Predictions of a model fitted to DFT (not first-principles results):

amorphous Si0.69Al0.26Ta0.05OxNy (N/(N+O) = 0.17) by ML-r²SCAN (remark: a learned potential made the glass) → formation energy -2.58 eV per atom
SiGe3 channel with an a-Al0.8La0.2O1.29N0.14 dielectric by ML-r2SCAN with hybrid band edges (remark: a learned potential made the glass; this method failed a lab check) → CBO (insulator relative to the semiconductor) 2.40 eV
amorphous Ga0.41Sn0.35Al0.24O1.675 by ML-r²SCAN (remark: a learned potential made the glass) → static relative permittivity 12.1
SrSiIrO6 (P-31c) by ML-r²SCAN → bulk modulus 123 GPa
Sr2Cu2TeSe6Br2 (P21/c), at 300 K by ML-r²SCAN → phonon thermal conductivity of the isotopically pure crystal 0.51 W/m·K
As2Te2S (R-3m), interstitial Na by an ML model of the study of a defect (r2SCAN+rVV10, against HSE06's band edges) (remark: further charges may be stable) → E_form (mid-gap Fermi level, growth conditions favoring the defect) 1.35 eV
TaNb6Ge (No. 166) by ML-r²SCAN → modulus of rigidity (G) 56 GPa
Tb24BAs7S48 (No. 8) by ML-HSE (remark: 4f levels left out) → predicted electronic band gap 2.20 eV
K0.5Ag0.5NbO3–BaGeO3 heterointerface, strained to AgNbO3 (001) by an ML model of a dielectric-dependent hybrid+SOC (remark: this method failed a lab check) → CBO (second layer − the first layer) -1.12 eV
amorphous Al69Hf19Sr12 oxide by ML-r2SCAN+rVV10 (remark: a learned potential made the glass) → formation energy -3.36 eV per atom
Pnnm PtGe2(110) on F-43m InP(100) by ML-r2SCAN+rVV10 (remark: this method failed a lab check) → work of separation 1.51 J m-2
ZrBi3 (No. 11) by ML-PBEsol+SOC → electron-phonon resistivity at 300 K 63 micro-ohm cm
BL Ta2PdTe6 by ML-r2SCAN+rVV10 (remark: this method failed a lab check) → work of separation 0.352 J m-2
amorphous Si0.5Sr0.29Al0.21OxNy (N/(N+O) = 0.56) by ML-r2SCAN+rVV10 (remark: a learned potential made the glass) → E 117 GPa
Pd6B2P (No. 71) by ML-r²SCAN → predicted electronic band gap 0.00 eV
4H-SiC channel with an a-Nd0.8Zn0.2O1.4 dielectric by ML-r2SCAN with hybrid band edges (remark: a learned potential made the glass; this method failed a lab check; 4f levels left out) → CBO (insulator relative to the semiconductor) -0.37 eV
HfRh (010) (No. 63) by ML-r²SCAN → work function φ 4.06 eV
Zn0.5Cd0.5Se/AlAs0.3125Sb0.6875 on In0.25Al0.75Sb(001) by ML-HSE06+SOC (remark: this method failed a lab check) → CBO (second layer − the first layer) 0.78 eV
InGa5(OH)6F12 (01-12) (No. 147) by ML-r²SCAN → IP 8.45 eV
tetragonal zirconia-type HfO2(001) covered by Fe(110) by ML-r2SCAN+rVV10 (remark: this method failed a lab check) → work of separation 1.79 J m-2
Bi2NOF11 (111) (No. 1) by ML-r2SCAN+rVV10 → IP 9.59 eV
tetragonal zirconia-type ZrO2(001) covered by Cu3Au(111) by ML-r2SCAN+rVV10 (remark: this method failed a lab check) → work of separation 0.81 J m-2
amorphous Al38Hf35Pb27 oxide by ML-r2SCAN+rVV10 (remark: a learned potential made the glass) → gravimetric density 7.22 g/cm^3
Zn3Se2S (No. 119) by ML-r²SCAN → electronic part of the relative permittivity at the r²SCAN level 6.07